| Formula | Space group | Functional | Remark | Estimated band gap [eV] |
|---|---|---|---|---|
| triclinic YSr3As2F20 | P1, No. 1 | an ML model of an optimally tuned hybrid with spin-orbit coupling | - | 7.2 |
| Tb4AlTe3 | P2/c | ML-hybrid DFT (HSE06) | 4f levels left out | 0.0 |
| tetragonal SnMg6Ca3GeSi3 | P4mm, No. 99 | ML-hybrid DFT (HSE06) | - | 0.0 |
| Ba2Sr2Sc2Pb2O11 | I41/acd | ML-hybrid DFT (HSE06) | - | 3.1 |
| CsHSeO4 | P21/m | ML-hybrid DFT (HSE06) | - | 6.1 |
| Re3Pd | Pm-3m | ML-hybrid DFT (HSE06) | - | 0.0 |
| rhombohedral GaY24La7O48 | R-3, No. 148 | ML-hybrid DFT (HSE06) | - | 5.4 |
| tetragonal SnCdLi2S4 | I-4, No. 82 | ML-HSE06+D3 | - | 3.2 |